# Learned estimates of DFT results

We ran ML-r2SCAN+rVV10 on CdIn4Sb4Te (R3m, no. 160) (evaluated at temperature T = 300 K) and found that its heat-carrier mean free path (median) is 133 nm.

We ran ML-r2SCAN on YLa3N4 (P2/c, no. 13) and found that its ionic dielectric constant is 160.